Estimates, from a fitted model

# ML-estimated thermal conductivity [W/(m K)]; ML-estimated bulk modulus [GPa]
Ca0.54La2.46Te4, 0.8 54
Mo15O19, 5.5 170
TlAg0.9Na0.1Se, 0.25 38
Eu2ClN, 2.5 54
CoNi2, 140 190
Na3Y3Cu3MoO10, 1.7 100
K2HfAg4Te2O11, 1.1 90
Cs3Ti2CuAs9O29, 2.0 50
Tl2Ag4Se3, 0.23 41
Si3N1.484Cl2.226O0.22, 4.2 21
MgSiN2Yb0.02O0.0288F0.0012, 19 180
tellurium hexafluoride, 1.9 9
Eu2OBr2, 1.3 37
BaAl2SnSe6, 0.58 31
LiY0.2Lu0.8F4, 3.8 90
Ca2.8397Sr0.1183Mn0.003Fe0.099Ga1.94Si3O12, 5.4 160